Formula, Space group, System, Functional, Remark, Result
BiAsO4, P2, Bi vacancy, "an ML model of the study of a defect (r2SCAN, against HSE06's band edges)", further charges may be stable, defect formation enthalpy at mid-gap EF under the growth conditions most favourable to the defect 2.70 eV
Ir(001)/SrVO₃(110) interface, -, -, ML-r2SCAN+rVV10, this method failed a lab check, interfacial work of separation 1.80 J/m²
In₃Al gate electrode on a-HfSiO₄, -, -, ML-r²SCAN, a learned potential made the glass; this method failed a lab check, "effective gate work function φm,eff 4.12 eV"
Sc₄Zr₅LaN₉, Pmna, -, ML-r²SCAN, -, shear modulus G 133 GPa
K0.5Ag0.5NbO3/NaSbO3 on Ba0.5Pb0.5TiO3(001), -, -, an ML model of a dielectric-dependent hybrid + spin-orbit coupling, this method failed a lab check, VBO (K₀.₅Ag₀.₅NbO₃ relative to NaSbO₃) 0.98 eV
Pd₅CuMgCa, P2₁/m, -, ML-r²SCAN, -, Drude plasma energy ħΩ_p 3.93 eV
amorphous As49Ta37Y14 oxynitride with 35% N, -, -, ML-r²SCAN, a learned potential made the glass, formation energy per atom -1.94 eV atom⁻¹
monolayer GeS on Y(10-10), -, -, ML-r2SCAN+rVV10, -, ideal work of separation (unrelaxed) 5.11 J/m²
"crystalline Ni₃Tc gate electrode on a-Al₂O₃, with 4.5 O/nm² at the interface", -, -, ML-r²SCAN, a learned potential made the glass, work of separation W_sep without relaxation 1.94 J/m²
C₆H₆AgNO₄, P2₁/c, -, "ML-r2SCAN, quasi-harmonic to first order", -, mean linear thermal expansion coefficient at 300 K from r2SCAN 19.1 ppm/K
Ba₄SbAs₂, I-42d, (112) face, ML-r2SCAN+rVV10, -, electron work function 2.66 eV
NiSi₂(111)–ML WS₂ interface, -, -, ML-r2SCAN+rVV10 with HSE06 band edges, this method failed a lab check, Ec − EF at the interface 0.75 eV
FeLiNaO₂, P-1, -, ML-r2SCANh, -, estimated VBM–CBM gap 2.32 eV
SnSe, R3m, at 300 K, ML-r2SCAN+rVV10, -, isotopically pure lattice thermal conductivity 2.01 W/(m K)
a-Zr₀.₇Al₀.₃O₁.₈₅/GaN, -, -, ML-r2SCAN with hybrid band edges, a learned potential made the glass; this method failed a lab check, CBO (Zr₀.₇Al₀.₃O₁.₈₅ relative to GaN) 1.66 eV
In₂O₃, Ia-3, substitutional calcium impurity at the indium site (Ca_In), ML-PBE0, further charges may be stable, acceptor ionization energy (0/-) 0.95 eV